Estimated by a model fitted to DFT

Within estimated HSE06, a complex of an extra, interstitial Cl atom and a Na atom at an interstitial site in diamond cubic Si (space group Fd-3m) (remark: shallow levels aren't counted) is found to have a (+1/0) level measured from the valence band maximum of 0.86 eV. Within surrogate HSE06, the La_In-Mn_i pair in crystalline InGaZnO4, with Ga and Zn ordered in rows (remark: shallow levels aren't counted) is found to have a +1/0 level, VBM-referenced of 2.74 eV. The nearest-neighbour configuration of the Zn_Ti substitutional defect and Mo occupying one Ti site in anatase (TiO2) was studied in ML-predicted HSE06 (remark: shallow levels aren't counted), where its thermodynamic -1/-2 level above the valence band equals 3.6 eV. Within surrogate HSE06, the 1NN complex of the Cu interstitial with S occupying one O site in α-Al2O3 (remark: shallow levels aren't counted) is found to have a transition level above valence band (+5/+4) of 0.3 eV. Substitutional Al on the Hf site as a nearest neighbour of the Al_Si substitutional defect in zircon-type HfSiO4 was studied in ML-HSE06 (remark: shallow levels aren't counted), where its transition level above valence band (0/-1) equals 1.25 eV. Within estimated HSE06, a V_Hf vacancy paired with an O atom at an interstitial site in ferroelectric orthorhombic HfO2 (remark: shallow levels aren't counted) is found to have a thermodynamic -4/-6 level above the valence band of 3.1 eV. Within ML-HSE06, an interstitial Co atom and a single In atom replacing C side by side in diamond (remark: shallow levels aren't counted) is found to have a +1/0 thermodynamic level (from VBM) of 0.75 eV. The Cl_O-Ni_Ge pair in alpha-quartz GeO2 (space group P3121) was studied in estimated HSE06 (remark: shallow levels aren't counted), where its 0/-1 level relative to the VBM equals 2.51 eV. C on the Se sublattice as a nearest neighbour of Sc at a site normally held by W in bulk 2H-WSe2 was studied in surrogate HSE06 (remark: shallow levels aren't counted), where its thermodynamic -2/-3 level above the valence band equals 1.44 eV. Within ML-HSE06, gallium at an aluminum site paired with strontium at an aluminum site in wurtzite AlN (remark: shallow levels aren't counted) is found to have a ε(0/-1) referenced to the valence band edge of 1.28 eV. Within ML-predicted HSE06, a complex of Na on the La sublattice and C on the O sublattice at nearest-neighbour separation in hexagonal La2O3 (remark: shallow levels aren't counted) is found to have a transition level above valence band (+4/+2) of 2.86 eV. The first-neighbour pair formed by the I-on-O substitution and the Ca-on-In substitution in bixbyite In2O3 was studied in ML-estimated HSE06 (remark: shallow levels aren't counted), where its thermodynamic +3/+2 level above the valence band equals 0.33 eV. Within estimated HSE06, one Mg atom in place of a host Ga atom paired with the O-on-Sb substitution at nearest-neighbour distance in GaSb-I (remark: shallow levels aren't counted) is found to have a position of the -1/-2 level above the VBM of 0.65 eV. One Li atom in an interstitial position next to one Zr atom in place of a host B atom in cubic BN was studied in ML-predicted HSE06 (remark: shallow levels aren't counted), where its location of ε(0/-1) above the valence band edge equals 5.62 eV. One Fe atom in place of a host Ti atom as a nearest neighbour of Te at a site normally held by O in antiferrodistortive SrTiO3 was studied in ML-predicted HSE06 (remark: shallow levels aren't counted), where its transition level above valence band (+4/+3) equals 0.97 eV. Within surrogate HSE06, C on the N sublattice next to C at a site normally held by N in β-Si3N4 (remark: shallow levels aren't counted) is found to have a ε(-1/-2) referenced to the valence band edge of 3.02 eV. Within ML-estimated HSE06, interstitial Be directly beside a single Br atom replacing As in ZB GaAs (remark: shallow levels aren't counted) is found to have a transition level above valence band (+2/0) of 1.03 eV. Zn on the Si site beside F replacing an O atom in α-quartz SiO2 was studied in ML-HSE06 (remark: shallow levels aren't counted), where its transition level for +1/0 relative to the VBM equals 0.62 eV. Within estimated HSE06, S replacing an O atom paired with Si substituting for O in cubic Sc2O3 (remark: shallow levels aren't counted) is found to have a (+6/+4) level measured from the valence band maximum of 2.2 eV. The Co_Si-C_i complex in 4H-SiC was studied in ML-estimated HSE06 (remark: shallow levels aren't counted), where its transition level for 0/-1 relative to the VBM equals 1.98 eV. Sc on Mg's site next to interstitial Li in rock-salt MgO was studied in estimated HSE06 (remark: shallow levels aren't counted), where its +1/0 charge-state transition energy above the VBM equals 6.12 eV. As at an O site next to La substituting for Zr in m-ZrO2 was studied in estimated HSE06 (remark: shallow levels aren't counted), where its ε(+2/+1) − E_V equals 2.33 eV. Within estimated HSE06, a K atom occupying a Ga site paired with Mn at a Ga site in wurtzite GaN (remark: shallow levels aren't counted) is found to have a location of ε(-1/-2) above the valence band edge of 1.81 eV. C at an O site next to substitutional Ca on the Be sublattice in bromellite (BeO) was studied in ML-HSE06 (remark: shallow levels aren't counted), where its (+4/+3) level measured from the valence band maximum equals 1.1 eV.